# Surrogate-model predictions for materials that may not exist (not first-principles results)

Calculations on GeS monolayer/NbS2 with ML-r2SCAN+rVV10 with HSE06 band edges (remark: this method failed a lab check) yield an electron injection barrier of 2.21 eV.

Calculations on the (102) surface of LiTlAgP (P4mm) with ML-RPBE yield a CO adsorption energy using the revised PBE functional of Hammer, Hansen and Nørskov of -0.26 eV.

With ML-DFT-r2SCAN, we obtain for a solid solution of bromine in molybdenum at a temperature of 550 K a Gibbs free energy of grain boundary segregation of -1.76 eV.

Calculations on a CuZn (110)/BeAl2O4 (101) stack with ML-r2SCAN+rVV10 (remark: this method failed a lab check) yield a W_sep of 1.05 J/m2.

With ML-HSE06 with spin–orbit coupling, we obtain for the interface of Zn0.0625Mg0.9375S0.5625Se0.4375 with Zn0.375Cd0.625S0.4375Se0.5625, (110) orientation, at the in-plane lattice constant of GaAs (remark: this method failed a lab check) a conduction band offset Ec(second layer) − Ec(first layer) of -1.00 eV.

Calculations on amorphous Si68Ca32 oxynitride with 10% N with ML-DFT-r2SCAN (remark: a learned potential made the glass) yield a DC dielectric constant of 7.44.

With ML-DFT-r2SCAN, we obtain for the (210) surface of ZrPdSb2 (P4/nmm) a work function φ of 4.42 eV.

With ML-r2SCAN+U, we obtain for Cs2UI5F (I4mm, no. 107) a hole effective mass of 5.1 mₑ.

With ML-r2SCAN+rVV10 with HSE06 band edges, we obtain for CuInS2 (110) on top of Bi2MoO6 (100) a valence band offset Ev(film) − Ev(substrate) of 2.16 eV.

With ML-DFT-r2SCAN, we obtain for a dilute Ti solute in Zr (Im-3m) a solution energy relative to the elemental solute of 0.34 eV.

Calculations on Ba2In2O5 (100)/BaMoO4 (001) with ML-r2SCAN+rVV10 (remark: this method failed a lab check) yield a W_sep of 1.21 J/m2.

With ML-DFT-r2SCAN, we obtain for BiSc2SbO8 (Cmmm, no. 65) a static dielectric constant of 15.7.

Calculations on a-Mg0.42Sb0.27Te0.31 with ML-r2SCAN+rVV10 (remark: a learned potential made the glass) yield a ΔE_form of -0.54 eV per atom.

With ML-r2SCAN+D3, we obtain for a-Ge0.25Si0.07Te0.53Se0.15 (remark: a learned potential made the glass) an energy of formation per atom of -0.01 eV per atom.

Calculations on a K (110)/CaWO4 (001) stack with ML-r2SCAN+rVV10 with HSE06 band edges yield an electron injection barrier of 0.35 eV.

With ML-r2SCAN with HSE06 band edges, we obtain for Pd3Pb on GaN (000-1) (remark: this method failed a lab check) an electron injection barrier of 1.98 eV.

With ML-DFT-HSE06, we obtain for Cs3AtO4 (Imm2, no. 44) an optical permittivity ε_opt of 3.03.

With ML-r2SCAN+U, we obtain for BaSrLaWO6 (P-1) a modulus of elasticity in shear of 47.8 GPa.

With ML-r2SCAN with hybrid band edges, we obtain for the a-Ti0.8Ta0.2O2.1/4H-SiC heterojunction (remark: a learned potential made the glass; this method failed a lab check) a conduction band offset Ec(insulator) − Ec(semiconductor) of -0.26 eV.

Calculations on the interface of In0.5625Al0.0625Ga0.375As with AlxGa1−xAs (x = 0.75), (001) orientation, at the in-plane lattice constant of AlAs0.75Sb0.25 with ML-HSE06 with spin–orbit coupling (remark: this method failed a lab check) yield a valence band offset Ev(first layer) − Ev(second layer) of 0.37 eV.

Calculations on Ni7Pt5 (P2, no. 3) with ML-DFT-r2SCAN yield a resistivity ρ at 300 K of 7.8 uOhm cm.

With ML-r2SCAN with HSE06 band edges, we obtain for Pt2Te3 on AlSb(001) (remark: this method failed a lab check) an electron injection barrier of 1.14 eV.

Calculations on the (100) surface of TiTa3S6 (Cmcm) with ML-DFT-r2SCAN yield a work function φ of 3.64 eV.

Calculations on Ta3Mo2Si3N(20-21) surface (P6_3/mcm, no. 193) with ML-DFT-r2SCAN yield a surface energy of 2.27 J/m2.